Machine-learning estimates, not calculations

With ML-predicted r2SCAN+rVV10, we obtain for a Hf2Si (101)/Ni (100) junction a work of interfacial separation of 4.28 J m⁻².
Calculations on a TaSe3 (001)/HgIn (01-12) junction with ML-predicted r2SCAN+rVV10 yield a work of interfacial separation of 0.72 J m⁻².
With ML-predicted r2SCAN+rVV10, we obtain for a VH2 (111)/Zr3AlN (001) junction a work of interfacial separation of 2.45 J m⁻².
With ML-predicted r2SCAN+rVV10, we obtain for P-31m Ta2N(10-10) on Pnma NdGaO3(110) (remark: this method failed a lab check: work of separation) a work of interfacial separation of 2.54 J m⁻².
With ML-predicted r2SCAN+rVV10, we obtain for an YZn (110)/W5Si3 (100) junction a work of interfacial separation of 2.56 J m⁻².
Calculations on a LaPd3 (111)/ZrB12 (111) junction with ML-predicted r2SCAN+rVV10 yield a work of interfacial separation of 3.38 J m⁻².
With ML-predicted r2SCAN+rVV10, we obtain for R-3m HgIn(10-14) on Pm-3m CsBr(110) (remark: this method failed a lab check: work of separation) a work of interfacial separation of 0.34 J m⁻².
With ML-predicted r2SCAN+rVV10, we obtain for Fd-3m SrPd2(100) on Pm-3m ScPt(111) a work of interfacial separation of 2.45 J m⁻².
With ML-predicted r2SCAN+rVV10, we obtain for a ZnCN2 (110)/CsICl2 (11-20) junction a work of interfacial separation of 0.25 J m⁻².
With ML-predicted r2SCAN+rVV10, we obtain for a Ta3B2 (110)/ScAl3C3 (0001) junction (remark: this method failed a lab check: work of separation) a work of interfacial separation of 2.83 J m⁻².
Calculations on P63/mmc Ti3AlC2(0001) on Pm-3m VRh3(100) with ML-predicted r2SCAN+rVV10 yield a work of interfacial separation of 5.34 J m⁻².
With ML-predicted r2SCAN+rVV10, we obtain for a TaTe4 (110)/YGe (111) junction a work of interfacial separation of 1.05 J m⁻².